These calculated values have been blurred a little, so none is exact.

[approximate r²SCAN+rVV10 with HSE06 band edges] The valence band offset (PtTeS relative to ZrSe2) for ZrSe2/PtTeS bilayer (remark: this method failed a lab check: barrier for holes) is -0.27 eV.
The approximate r²SCAN+rVV10 with HSE06 band edges data give the valence band offset (MoSe2 relative to WTeSe) for WTeSe/MoSe2 bilayer (remark: this method failed a lab check: barrier for holes) as -0.1 eV.
We report the approximate r²SCAN+rVV10 with HSE06 band edges valence band offset (WS2 relative to WTe2) for WTe2/WS2 bilayer (remark: this method failed a lab check: barrier for holes) as -1.41 eV.
The valence band offset (WSi2N4 relative to Mo0.5W0.5S2) for Mo0.5W0.5S2 on WSi2N4 (remark: this method failed a lab check: barrier for holes), according to approximate r²SCAN+rVV10 with HSE06 band edges, is 0.10 eV.
For the valence band offset (MoTeSe relative to YOI) of YOI/MoTeSe bilayer (remark: this method failed a lab check: barrier for holes), approximate r²SCAN+rVV10 with HSE06 band edges yields about 1.50 eV.
For the valence band offset (MoTeS relative to PtSTe) of PtSTe/MoTeS bilayer (remark: this method failed a lab check: barrier for holes), approximate r²SCAN+rVV10 with HSE06 band edges yields -1.3 eV.
We report the approximate r²SCAN+rVV10 with HSE06 band edges valence band offset (PtS2 relative to HfSe2) for HfSe2/PtS2 bilayer (remark: this method failed a lab check: barrier for holes) as -1.24 eV.
For WTeS/WS2 bilayer (remark: this method failed a lab check: barrier for holes), the approximate r²SCAN+rVV10 with HSE06 band edges valence band offset (WS2 relative to WTeS) is about 0.3 eV.
Within approximate r²SCAN+rVV10 with HSE06 band edges, the valence band offset (GaS relative to LaOBr) for LaOBr on GaS (remark: this method failed a lab check: barrier for holes) comes to about 1.5 eV.
If you need the valence band offset (MoTe2 relative to MoSeS) for MoSeS/MoTe2 bilayer (remark: this method failed a lab check: barrier for holes), approximate r²SCAN+rVV10 with HSE06 band edges gives 0.75 eV.
We consider In2Se3-tet/ZrS3 bilayer (remark: this method failed a lab check: barrier for holes), for which the approximate r²SCAN+rVV10 with HSE06 band edges valence band offset (ZrS3 relative to In2Se3-tet) is about -1.41 eV.
For the valence band offset (Mo0.75W0.25Te2 relative to LaOBr) for LaOBr/MoxW1−xTe2 (x = 0.75) bilayer (remark: this method failed a lab check: barrier for holes), the approximate r²SCAN+rVV10 with HSE06 band edges value is 3.06 eV.
For WSeTe/SnSe2 bilayer (remark: unreliable, as it has next to no gap; this method failed a lab check: barrier for holes), the approximate r²SCAN+rVV10 with HSE06 band edges valence band offset (SnSe2 relative to WSeTe) is -1.7 eV.
For the valence band offset (GaS relative to GaGeTe) of GaGeTe on GaS (remark: this method failed a lab check: barrier for holes), approximate r²SCAN+rVV10 with HSE06 band edges yields -1.71 eV.
